Machine-learning estimates for real and hypothetical materials (not calculations).

| compound | functional | remark | work of separation per unit area [J m-2] |
|---|---|---|---|
| Sn(110)/Cu2ZnSnSe4(100) interface | ML-r²SCAN+rVV10 | this method failed a lab check | 0.98 |
| NiSb2(010)/Ho2O2Se(01-11) interface | ML-r²SCAN+rVV10 | this method failed a lab check | 0.44 |